Approximate values: calculated results with some random noise added.

Checked the approximate dielectric-dependent hybrid + spin-orbit coupling electron barrier from the first layer into the second layer for a SrZrO3/KNbO3 heterostructure on SrSn0.75Ti0.25O3(001) (remark: this method failed a lab check: barrier for electrons) and got about -2.53 eV.
Approximate HSE06 hybrid DFT | N-site C complexed with Ga-site Ca in wurtzite gallium nitride (P63mc, no. 186) | metastable (0/+) charge transition level below the CBM | about 2.69 eV
Note that the approximate HSE06 + spin-orbit coupling hole barrier from the first layer into the second layer for an AlAs0.875Sb0.125/In0.25Al0.125Ga0.625As heterostructure on AlAs0.875Sb0.125(001) is about -0.39 eV.
In the approximate r²SCAN with HSE06 band edges description of a film of AgZn on 6H-SiC (0001) (remark: this method failed its lab check), the p-type Schottky barrier height is 1.71 eV.
For the Eb ((Sc_Hf-Ta_Hf)^5- formed from Sc_Hf^- + Ta_Hf^4-, energy cost of separating the pair) of Sc on Hf's site next to Ta on Hf's site in HfO2 (Pca21) (remark: some electrons of Sc_Hf–Ta_Hf(-5) may be the host's own; Sc_Hf–Ta_Hf(-5) may not be converged; some electrons of Ta_Hf(-4) may be the host's own), approximate PBE0 yields about -0.33 eV.
Approximate r2SCAN meta-GGA predicts the segregation free energy at grain boundaries (ΔF_seg) for hydrogen in ruthenium at 850 K to be -0.5 eV.
According to approximate r²SCAN (Ansatz, relaxing), the per-defect segregation energy for a Σ5(310) grain boundary in Ir with B in hole 1 and C in hole 2 equals about -1.3 eV.
As for Ga on Zn's site next to Ga on Zn's site in wurtzite ZnO (P63mc), the Eb (neutral pair from neutral constituents, energy cost of separating the pair) with approximate HSE06 hybrid DFT comes out at -0.3 eV.
What does approximate LDA (Quantum ESPRESSO, on a learned potential's structure) give for the per-defect segregation energy of a Σ11(113) grain boundary in Cu with substitutional S at the loose site in a 3-fold supercell? -0.27 eV.
Modelling Si-site As complexed with O-site N in quartz (silica) (P3221, no. 154) with approximate r2SCAN meta-GGA, one finds that the Eb ((As_Si-N_O)^0 formed from As_Si^+ + N_O^-, energy cost of separating the pair) is 3.1 eV.
